crystal; theory; interface energy [J/m²]
RuZn3/InP(110) interface; ML-DFT-r2SCAN; 0.83